The following values are all machine-learning estimates of the named functional's results, rather than calculations or measurements. Some random noise has been added.

The ML-HSE number for the binding energy of the complex for neutral defects (positive = bound) of the Fe_C-Auᵢ complex in diamond (C) is about 4.0 eV.
We consider Si on O's site next to interstitial Ta in monoclinic HfO2 (P21/c), for which the ML-HSE binding energy (positive if they attract) (between neutral defects) is 2.8 eV.
Turning to carbon in an interstitial position next to a tantalum-on-gallium substitution (Cᵢ–Ta_Ga) in zinc blende gallium antimonide, the ML-HSE pair binding energy (neutral pair from neutral constituents, isolated defects minus complex) amounts to about 3.0 eV.
The ML-HSE functional places the binding energy E_b for neutral pair from neutral constituents (energy cost of separating the pair) for interstitial Mn paired with interstitial Pt in Cu₂O (Pn3̄m, no. 224) at 3.0 eV.
The ML-HSE prediction for the pairing energy for neutral defects (energy released on pairing) of a complex of a Ge substitutional on Zn and an Au substitutional on Zn (Ge_Zn–Au_Zn) in cubic ZnS is about 3.7 eV.
If you need the binding energy Eb for neutral defects (energy cost of separating the pair) for a chlorine–nitrogen defect pair (Clᵢ–Nᵢ) in 2H-tungsten(IV) sulfide, ML-HSE gives 0.56 eV.
ML-HSE pair binding energy (positive = bound) for neutral pair from neutral constituents for a vacancy of N next to Sr on Al's site in wurtzite AlN (P63mc): about 5.4 eV.
According to ML-HSE, the binding energy (positive if they attract) (between neutral defects) for interstitial Mo next to interstitial Ta in CaF2 (Fm-3m) equals 0.3 eV.
Next is the bismuth-gold pair (Bi_O–Au_i) in zircon (ZrSiO4), where ML-HSE puts the binding energy for neutral pair from neutral constituents (energy released on pairing) at 1.5 eV.
In the case of a vacancy of Zn next to Ta on Zn's site in wurtzite ZnO (P63mc), the E$_b$ (energy released on pairing) for neutral pair from neutral constituents from ML-HSE is 4.3 eV.
The table lists the ML-HSE pair binding energy for neutral defects (> 0 is attractive) for a defect pair of ruthenium at an interstitial site and oxygen on the selenium site (Ru_i–O_Se) in cubic ZnSe as 1.2 eV.
As for a pair made of a cobalt substitutional on gallium and tungsten at an interstitial site in CuAu-I ordered In₀.₅Ga₀.₅As (P4̄m2, an ordered alloy), the E_bind for neutral pair from neutral constituents (isolated defects minus complex) with ML-HSE comes out at 1.79 eV.
The value we adopt for the ML-HSE association energy (energy cost of separating the pair) for neutral defects of a Bi_Y-S_O pair in C-type Y₂O₃ is 0.1 eV.
The predicted pair binding energy for neutral pair from neutral constituents (> 0 is attractive) for Cl in an interstitial position neighboring a substitutional S impurity at the C site in zinc blende silicon carbide, using ML-HSE, is about 1.80 eV.
With the ML-HSE functional, the association energy (positive means attraction) for neutral defects for a substitutional silver impurity at the gallium site complexed with a substitutional titanium impurity at the gallium site in wurtzite gallium nitride works out to 3.0 eV.
The short answer is that the ML-HSE binding energy (energy cost of separating the pair) for neutral defects for the Ni_i-N_O complex in θ-aluminum(III) oxide is about 4.1 eV.
